Machine-learning estimates, not calculations

ML-estimated HSE06 hybrid DFT predicts that a scandium–nitrogen defect pair (Sc_{Hf}–N_{i}) in monoclinic hafnium(IV) oxide [#14] has a binding energy of the complex for (Sc_{Hf}-N_{i}) (q = 0) from Sc_{Hf} (q = -1) + N_{i} (q = +1) (energy released on pairing) of 0.62 eV.
ML-HSE06 hybrid DFT gives a beryllium–chlorine defect pair (Be_{C}–Cl_{C}) in 3C-carborundum [#216] a binding energy of the complex for E_F at midgap (energy released on pairing) of 2.63 eV.